Surrogate-model predictions

hexagonal Sr (10-11)/body-centered cubic Li (110) by estimated r2SCAN+rVV10 → work of separation per unit area 0.81 J/m^2
P42/mnm MgH2(110) on P42/mnm GeO2(110) by estimated r2SCAN+rVV10 → work of separation per unit area 2.2 J/m^2
P6/mmm TaB2(0001) on Pnma YFeO3(110) by estimated r2SCAN+rVV10 (remark: this method failed a lab check: work of separation) → work of separation per unit area 2.47 J/m^2
I4/mmm HfH2(101) on Pm-3m TbZn(110) by estimated r2SCAN+rVV10 → work of separation per unit area 2.21 J/m^2
hexagonal TaB2 (10-11)/rhombohedral ScCl3 (0001) by estimated r2SCAN+rVV10 (remark: this method failed a lab check: work of separation) → work of separation per unit area 0.28 J/m^2
Fm-3m AcH2(110) on I4/m Ba2CaWO6(112) by estimated r2SCAN+rVV10 (remark: this method failed a lab check: work of separation) → work of separation per unit area 1.2 J/m^2
R-3m CuAlO2(01-12) on Immm K2PtS2(011) by estimated r2SCAN+rVV10 → work of separation per unit area 0.73 J/m^2
cubic ThN (111)/chalcopyrite AgAlTe2 (101) by estimated r2SCAN+rVV10 (remark: this method failed a lab check: work of separation) → work of separation per unit area 1.88 J/m^2
trigonal Er2O2Se (0001)/monoclinic AlNbO4 (20-1) by estimated r2SCAN+rVV10 → work of separation per unit area 0.72 J/m^2
Pnma SrRuO3(100) on I4/mmm Pt2Si(112) by estimated r2SCAN+rVV10 → work of separation per unit area 2.69 J/m^2
Fddd TiSi2(001) on Pm-3m SrMg(110) by estimated r2SCAN+rVV10 → work of separation per unit area 1.75 J/m^2
tetragonal NbTe4 (110)/L12 ScRh3 (110) by estimated r2SCAN+rVV10 → work of separation per unit area 2.17 J/m^2